Estimated by a model fitted to DFT

Within ML-predicted HSE06, an I_{O}-Sc_{Hf} pair in hafnium zirconate (Pc, monoclinic) (alloy with ordered site occupancy) (remark: shallow levels aren't counted) is found to have a (0/+2) defect level above the top of the valence band of 1.37 eV.

Within estimated HSE06, a Si_{Al}-Cᵢ pair in aluminium nitride (remark: shallow levels aren't counted) is found to have a (+3/+5) defect level above the top of the valence band of 0.06 eV.